Estimated by a model fitted to DFT

Fm-3m ThP(100) on Fm-3m LaSb(100) by ML-r2SCAN+rVV10 -> interfacial work of separation 0.93 J m⁻²
titanium monoboride (001) on Pd2Ge(10-10) by ML-r2SCAN+rVV10 -> interfacial work of separation 3.74 J m⁻²